# Learned estimates of DFT results for known or invented materials

Q: What does ML-DFT-r2SCAN give for Ba5O13P3 [P63/m, hexagonal]?
A: The mean electron mass is 14.2 m_e.

Q: What does ML-DFT-r2SCAN give for an isolated Ge solute atom in Y [P63/mmc, hexagonal]?
A: The heat of solution from its element is -1.36 eV.

Task: estimate the ML-DFT-r2SCAN result for LaPt2 deposited on CdSe (0001).
Answer: interface energy -0.42 J/m²

Q: What does ML-r2SCAN+rVV10 give for PdVS2 [Pnma]?
A: The predicted band gap is 0.00 eV.

Q: What does ML-DFT-r2SCAN give for InMg2NbC [P4/mmm, tetragonal]?
A: The predicted band gap is 0.00 eV.

Q: What does ML-r2SCAN+rVV10 give for Bi16Np9Ce3K9S30 [P-62m, hexagonal]?
A: The predicted band gap is 0.00 eV.

Q: What does ML-DFT-r2SCAN give for Gd24CaNa9Si36 [Pm, monoclinic]?
A: The bulk modulus is 65 GPa.

Q: What does ML-DFT-r2SCAN give for Ru/Sn site exchange in Sn6Ru4Sr [I-42m, tetragonal] (charge: 0)?
A: The energy to exchange two nearby atoms is 2.40 eV.